Calculated results with some random noise added

| Formula | Symmetry | System | Theory | 0/-1 level relative to the VBM [eV] |
|---|---|---|---|---|
| monoclinic HfO2 | P21/c | Sn on the Hf sublattice adjacent to a single Sc atom replacing Hf | approximate HSE06 | -0.05 |